At the ML-r2SCAN meta-GGA level, amorphous SiO₂/HfO₂ with a mixed-oxide dipole layer (75% Ta, 25% Tl) (remark: a learned potential made the glass; this method failed a lab check; the HfO2 is largely crystalline) shows a Vth shift of -0.452 V.
According to ML-r2SCAN meta-GGA, Tl₂HfTe₃ in No. 11 has a bulk elastic modulus of 23.7 GPa.
At the ML-r2SCAN+rVV10 level, non-crystalline Sr₅₀Ge₂₁As₂₉ (at.%) (remark: a learned potential made the glass) shows a Young's modulus (Y) of 36.1 GPa.
According to ML-r2SCAN+D4, NaAlP₂Se₆ in No. 5 has a bulk elastic modulus of 22.6 GPa.
According to ML-r2SCAN meta-GGA, Ti₂V₁₀ZnMo₁₁ in No. 160 has an unscreened plasma frequency ωp from the r²SCAN functional of 4.16 eV.
According to ML-r2SCAN meta-GGA, the (001) surface of BiPoONF₂ in No. 25 has a VBM depth below vacuum of 6.13 eV.
At the ML-r2SCAN meta-GGA level, BaLa₁₀Cd₄Sn in No. 147 shows a bulk elastic modulus of 32.6 GPa.
According to ML-r2SCAN meta-GGA, NbSi₈Ir₁₀Pt₂S₄ in No. 140 has a bulk elastic modulus of 156 GPa.
At the ML-r2SCAN+rVV10 level, amorphous Si60W22P18 oxide (remark: a learned potential made the glass) shows a density ρ of 3.19 g/cm³.
At the ML-r2SCAN meta-GGA level, Sr5CoCuRu3O15 in I4/mmm shows a bulk elastic modulus of 157 GPa.
At the ML-r2SCAN meta-GGA level, the Va(N)× defect in ScTi₃N₅ in No. 63 (N-rich) shows a formation energy of 1.03 eV.
According to ML-HSE06+SOC, Al0.625Ga0.375As0.5Sb0.5/GaSb on GaSb(001) (remark: this method failed a lab check) has a barrier height for holes going from Al₀.₆₂₅Ga₀.₃₇₅As₀.₅Sb₀.₅ to GaSb of -0.41 eV.
At the ML-r2SCAN meta-GGA level, amorphous S58Mg42 oxynitride with 16% N (remark: a learned potential made the glass) shows a predicted band gap including tail states of 3.54 eV.
According to ML-r2SCAN+rVV10, non-crystalline Ta₂O₅–CaO–SiO₂ (30.7 mol% Ta₂O₅, 49.7 mol% CaO, 19.6 mol% SiO₂) (remark: a learned potential made the glass) has a formation energy per atom (E_form) of -3.18 eV per atom.
According to ML-r2SCAN+rVV10 with HSE06 band edges, the Va(S) defect in Ag₃TaS₄ in No. 215 (remark: further charges may be stable) has a (0/−1) acceptor level above the valence band of 2.65 eV.
According to ML-r2SCAN meta-GGA, TeIrN₃ in No. 161 has a predicted band gap Eg of 0.95 eV.
According to ML-r2SCAN meta-GGA, Sr₆Zr₄Ti₃HN₁₃ in No. 15 has a hole effective mass mh* of 1.13 mₑ.
At the ML-r2SCAN meta-GGA level, Ba₂Y₂MgTi₃O₁₂ in No. 2 shows a me* of 1.29 mₑ.
According to ML-r2SCAN meta-GGA, CdSbS₃(S₂) in No. 12 has a predicted band gap Eg of 0.46 eV.
At the ML-r2SCAN meta-GGA level, Rb₂PtN₂ in No. 164 shows a bulk elastic modulus of 36.8 GPa.
According to ML-r2SCAN meta-GGA, NaCa2Si6B6Se3 in P3m1 has a bulk elastic modulus of 83 GPa.
According to ML-r2SCAN meta-GGA, crystalline Bi₃Pt on an a-HfSiO₄ substrate, with 4.5 O/nm² at the interface (remark: a learned potential made the glass; this method failed a lab check) has an EWF of 5.16 eV.
At the ML model of a learned potential level, amorphous As19S81 shows a density ρ of 2.43 g/cm³.
According to ML-r2SCAN meta-GGA, the (0001) surface of SmCoPt4 in P63mc has a surface formation energy of 1.72 J/m^2.
According to ML-HSE06 hybrid DFT, the (010) surface of SnTiO₄ in No. 2 (from the bulk band edges) has a VBM depth below vacuum of 8.42 eV.
At the ML-r2SCAN meta-GGA level, largely disordered TiZr on an a-HfO₂ substrate (remark: a learned potential made the glass; this method failed a lab check) shows an EWF of 3.58 eV.
At the ML-r2SCAN+rVV10 level, non-crystalline GeO₂–In₂O₃–HfO₂ (52.8 mol% GeO₂, 25.8 mol% In₂O₃, 21.4 mol% HfO₂) (remark: a learned potential made the glass) shows a density ρ of 6.28 g/cm³.
At the ML-r2SCAN+U level, the (11̄0) surface of Ba₉O₁₀ in No. 2 (from the bulk band edges) shows a VBM depth below vacuum of 3.00 eV.
According to ML-r2SCAN meta-GGA, Ba₃Au₄Fe₄ in No. 71 has a shear modulus of 19.2 GPa.
According to ML-r2SCAN meta-GGA, Sb₃Ir on an a-SiO₂ substrate (remark: a learned potential made the glass; this method failed a lab check) has an EWF of 4.47 eV.
According to ML-r2SCAN+rVV10 with HSE06 band edges, the TiS₂/ML ZrNCl contact (remark: this method failed a lab check) has an electron injection barrier of 1.37 eV.
According to ML-RPBE, the (0001) surface of Sc₃Mo₂Hg₃ in No. 189 has an energy of oxygen adsorption with the revised Perdew–Burke–Ernzerhof (RPBE) functional of -2.27 eV.